Machine-learning estimates, not calculations

Calculations on Al on Hf's site next to interstitial O in polar orthorhombic HfO2 with ML-predicted HSE06 (remark: shallow levels aren't counted) yield a transition level above valence band (-1/-3) of 2.59 eV.